Machine-learning estimates for materials that may not exist.

We ran ML-r2SCAN+rVV10 on WSi<sub>2</sub>N<sub>4</sub> monolayer on a Mo (111) electrode and found that its ideal work of separation (unrelaxed) is 0.47 J/m².
When WSi<sub>2</sub>N<sub>4</sub> monolayer on a Pb (111) electrode is calculated with ML-r2SCAN+rVV10, the ideal work of separation (unrelaxed) is 0.31 J/m².
When WS<sub>2</sub> monolayer on a Rh (100) electrode is calculated with ML-r2SCAN+rVV10, the ideal work of separation (unrelaxed) is 1.66 J/m².
We ran ML-r2SCAN+rVV10 on PtS<sub>2</sub> monolayer on a Ti<sub>3</sub>C<sub>2</sub>Cl<sub>2</sub> electrode and found that its ideal work of separation (unrelaxed) is 0.23 J/m².
We ran ML-r2SCAN+rVV10 on PbI<sub>2</sub> monolayer on a ZrSiSe electrode and found that its ideal work of separation (unrelaxed) is 0.21 J/m².
When GaS monolayer on a Sc (10-10) electrode is calculated with ML-r2SCAN+rVV10, the ideal work of separation (unrelaxed) is 6.75 J/m².
When BiOCl monolayer on a Fe (110) electrode is calculated with ML-r2SCAN+rVV10, the ideal work of separation (unrelaxed) is 0.65 J/m².
We ran ML-r2SCAN+rVV10 on phosphorene monolayer on a VS<sub>2</sub> electrode and found that its ideal work of separation (unrelaxed) is 0.33 J/m².
When α-In<sub>2</sub>Se<sub>3</sub> monolayer (octahedral In down) on a 1T-TaS<sub>2</sub> electrode is calculated with ML-r2SCAN+rVV10, the ideal work of separation (unrelaxed) is 0.26 J/m².
When ZrS<sub>3</sub> monolayer on a Rh (100) electrode is calculated with ML-r2SCAN+rVV10, the ideal work of separation (unrelaxed) is 3.62 J/m².
When PdS<sub>2</sub> monolayer on an Au (110) electrode is calculated with ML-r2SCAN+rVV10, the ideal work of separation (unrelaxed) is 0.85 J/m².
We ran ML-r2SCAN+rVV10 on WSSe monolayer (S side down) on a Sn (101) electrode and found that its ideal work of separation (unrelaxed) is 0.36 J/m².
We ran ML-r2SCAN+rVV10 on monolayer HfSe2 on HfTe2 and found that its ideal work of separation (unrelaxed) is 0.23 J/m².
We ran ML-r2SCAN+rVV10 on monolayer SnSe on graphite and found that its ideal work of separation (unrelaxed) is 0.35 J/m².
When monolayer SnS on TiTe2 is calculated with ML-r2SCAN+rVV10, the ideal work of separation (unrelaxed) is 0.33 J/m².
We ran ML-r2SCAN+rVV10 on monolayer PbI2 on Re(0001) and found that its ideal work of separation (unrelaxed) is 0.68 J/m².